Surrogate-model predictions

{"formula": "rock-salt TiN", "case": "vacancy-assisted Hf on Ti sites (with V_Ti)", "xc": "ML-estimated r2SCAN", "migration energy [eV]": 4.55}